Surrogate-model predictions

Task: estimate the ML-r2SCAN+rVV10 result for orthorhombic SrSn(010) deposited on D03 LaMg3(110).
Answer: work of separation 0.93 J/m²